| formula | symmetry | method | predicted bandgap [eV] |
|---|---|---|---|
| Mg<sub>3</sub>Al<sub>2</sub>N<sub>4</sub> | P2<sub>1</sub>/c | ML-HSE06 hybrid DFT | 3.53 |